Fr<sub>2</sub>Hf(BO<sub>3</sub>)<sub>2</sub> [R-3m] by ML-r2SCAN shifted to the HSE06 gap => long-wavelength Δn 0.073
MgAl2SeS6 [C2/c] by ML-r2SCAN shifted to the HSE06 gap => long-wavelength Δn 0.219
In<sub>2</sub>O(VO<sub>4</sub>) [P1] by ML-r2SCAN shifted to the HSE06 gap => long-wavelength Δn 0.177
RbN<sub>9</sub>Ir<sub>4</sub>O<sub>24</sub> [I4/m] by ML-r2SCAN shifted to the HSE06 gap => long-wavelength Δn 0.083
Na<sub>2</sub>CaCdF<sub>6</sub> [P4/mmm] by ML-r2SCAN shifted to the HSE06 gap => long-wavelength Δn 0.0048
Ba<sub>2</sub>SnS<sub>4</sub> [Ama2] by ML-r2SCAN+rVV10 shifted to the HSE06 gap => long-wavelength Δn 0.058
FrRb<sub>2</sub>CdBr<sub>5</sub> [I4/mcm] by ML-r2SCAN+rVV10 shifted to the HSE06 gap => long-wavelength Δn 0.0163
C<sub>18</sub>H<sub>13</sub>Cl<sub>2</sub>NO<sub>3</sub> [Cmc2<sub>1</sub>] by ML-r2SCAN+rVV10 shifted to the HSE06 gap => long-wavelength Δn 0.31
LaAl<sub>2</sub>As<sub>3</sub> [Cmc2<sub>1</sub>] by ML-r2SCAN shifted to the HSE06 gap => long-wavelength Δn 0.115
Lu2O2(CO3) [P-1] by ML-r2SCAN shifted to the HSE06 gap => long-wavelength Δn 0.096
Sc<sub>3</sub>TiSb<sub>3</sub>Ir<sub>2</sub>O<sub>18</sub> [P4<sub>2</sub>nm] by ML-r2SCAN+rVV10 shifted to the HSE06 gap => long-wavelength Δn 0.195
AlRb<sub>3</sub>O<sub>6</sub> [C2] by ML-r2SCAN+U shifted to the HSE06 gap => long-wavelength Δn 0.058